Machine-learning estimates, not calculations

R-3m YOF(0001) on F-43m TbNiSb(100) was studied in estimated r²SCAN+rVV10, where its work of separation equals 0.68 J/m².

Within estimated r²SCAN+rVV10, Ti(0001) (P63/mmc) on top of Cs2PbCl6(100) (Fm-3m) (remark: this method failed a lab check: work of separation) is found to have a work of separation of 0.68 J/m².